The following values are all machine-learning estimates of the named functional's results, rather than calculations or measurements. Some random noise has been added.

Q: What is the ML-HSE06 pair binding energy for neutral pair from neutral constituents (energy cost of separating the pair) for Ag on Si's site next to Ru on Si's site in HfSiO4 (I41/amd)? A: 0.95 eV.
System: a defect pair of a vacant oxygen site and a hydrogen interstitial defect in sinoite (disilicon dinitride oxide); functional: ML-HSE06; binding energy (positive if they attract) (between neutral defects): about 3.0 eV.
Estimated Eb (neutral pair from neutral constituents, energy cost of separating the pair) for interstitial F next to interstitial Mo in ZrSiO4 (I41/amd) (ML-HSE06): 5.08 eV.
Modelling tin on the gallium site paired with the fluorine interstitial in GaAs with ML-HSE06, one finds that the binding energy (positive if they attract) (between neutral defects) is 1.9 eV.
The ML-HSE06 number for the Eb (> 0 is attractive) for neutral defects of Au on the Zr site neighboring Mg on the Hf site (AuZr–MgHf) in monoclinic ordered Hf0.5Zr0.5O2 (Pc, No. 7, compositionally ordered alloy) is 0.1 eV.
